Estimates for ideal, clean interfaces

Formula & Theory & Remark & Interfacial work of separation [J/m²] \\
\hline
P63/mmc Ru(10-10) on R-3m Sb2Te3(0001) & ML-estimated r2SCAN+rVV10 & this method failed a lab check: work of separation & 2.06 \\